Estimates, from a fitted model

# ML-estimated formation enthalpy per atom [eV atom⁻¹]; ML-estimated Young's modulus [GPa]; ML-estimated volume per atom [Å³ per atom]; ML-estimated thermal conductivity [W/(m K)]
TaGe = -0.33 226 16.71 13.1
LaRh = -0.71 57 23.2 32.6
SbO₄ = -0.68 87 13.90 7.2
cubic SiCu₂ (Fd3̄m, no. 227) = -0.06 141 12.83 67
Be₃Ga₂Sb₄ = -0.07 105 22.1 12.6
YMn₄Ga₈ = -0.31 153 15.71 10.4
HfNa₄Se₄ = -1.37 25.0 27.2 1.12
GdFeP₂O₈ = -2.74 132 12.09 3.39
orthorhombic KNa₂LaO₃ (Pmmn, no. 59) = -2.34 74 16.86 1.80
monoclinic TiH₈S₈ (C2/c, no. 15) = -0.40 17.1 16.16 1.58
Rb₀.₉₅Cu₁.₉₅Ag₀.₀₅Se₂ = -0.60 37.7 22.7 3.31
K₃AsSe₄ = -0.94 15.5 31.3 0.88
CeSb₃As₄ = -0.43 79 25.0 7.0
orthorhombic RbBrCl₂ (Pnma, no. 62) = -1.22 12.6 32.1 0.54
RbBaF₃ = -3.64 44.8 22.0 1.89
Rb₆Si₅O₁₃ = -2.81 59 17.15 1.60